Estimated by a model fitted to DFT

At the ML-predicted HSE level, a defect pair of a Cl-on-O substitution and a W-on-Ga substitution in monoclinic gallium oxide shows an association energy (Fermi level at the host's own trapped hole's level, positive means attraction) of -1.38 eV.

At the ML-HSE level, a defect pair of an O-on-N substitution and a Mn interstitial in wurtzite aluminum nitride (remark: shallow levels aren't counted) shows a charge-state transition level (+2/+1) referenced to the VBM of 2.38 eV.

According to ML-HSE, a defect pair of an As-on-Si substitution and a vanadium interstitial in low quartz (silica) has an association energy (As_Si^+1 + vanadium_i^+2 -> (As_Si-vanadium_i)^+3, positive means attraction) of -1.8 eV.

At the ML-estimated HSE level, Na on Al's site next to a vacancy of Al in zinc-blende AlAs [F-43m] (remark: shallow levels aren't counted) shows a charge-state transition level (+1/0) referenced to the VBM of 0.19 eV.

According to ML-estimated HSE, F on O's site next to La on Ge's site in α-quartz GeO2 [P3121] has an association energy (F_O^+1 + La_Ge^+1 -> (F_O-La_Ge)^+2, positive means attraction) of 0.95 eV.

According to ML-predicted HSE, a defect pair of a K-on-Hf substitution and a Si-on-O substitution in m-hafnium oxide has an association energy (K_Hf^-1 + Si_O^+6 -> (K_Hf-Si_O)^+5, positive means attraction) of 4.51 eV.

At the ML-predicted HSE level, a defect pair of a F-on-O substitution and a Mn interstitial in α-tin monoxide shows an association energy (neutral defects, positive means attraction) of -0.14 eV.

According to estimated HSE, N on O's site next to Nb on In's site in bixbyite In2O3 [Ia-3] has an association energy (neutral defects, positive means attraction) of 2.02 eV.